Rough figures, taken from calculations and perturbed at random.

For K(110) on MgO(001) (rock salt structure) (remark: this method failed a lab check: a work of adhesion's change between two substrates), the approximate r²SCAN+rVV10 work of separation W_sep is 0.13 J m-2.
We consider Fm-3m LaBi(100) on Fm-3m Co2MnSi(111), for which the approximate r²SCAN+rVV10 work of separation W_sep is 1.58 J m-2.
Applied to a film of Fm-3m Pd(100) on I4/m Zr5Te4(110), approximate r²SCAN+rVV10 gives the work of separation W_sep as 2.08 J m-2.
Using approximate r²SCAN+rVV10, we find that the work of separation W_sep for a film of R3m NiS(02-21) on Pm-3m LaPb3(110) is 2.0 J m-2.
Applied to Pnma Ni2Ge(001) on Cmcm Ta3N5(001) (remark: this method failed a lab check: work of separation), approximate r²SCAN+rVV10 gives the work of separation W_sep as about 3.1 J m-2.
For the work of separation W_sep for the TiN(001)/Al-terminated Ti3AlC2(0001) interface, the approximate r²SCAN+rVV10 value is about 0.85 J m-2.
Approximate r²SCAN+rVV10 puts the work of separation W_sep for a film of Fm-3m TiC(100) on Pa-3 RuTe2(100) (remark: this method failed a lab check: work of separation) at about 1.02 J m-2.
